formula & theory & remark & static relative permittivity ε_r \\
\hline
a-Si₁₉.₇Ta₁₁.₂B₃.₁O₅₄.₂N₁₁.₉ & ML-r2SCAN & a learned potential made the glass & 7.9 \\
a-Si₂₁.₈Al₁₁.₆La₄.₁O₅₃.₁N₉.₄ & ML-r2SCAN & a learned potential made the glass & 8.0 \\
a-Ta-Sn-B-In-O (cation ratio Ta:Sn:B:In = 32:29:22:17) & ML-r2SCAN & a learned potential made the glass & 13.7 \\
amorphous tungsten-antimony-tellurium-selenium (53 at.% W, 3 at.% Sb, 31 at.% Te and 13 at.% Se) & ML-r2SCAN & a learned potential made the glass & 18.6 \\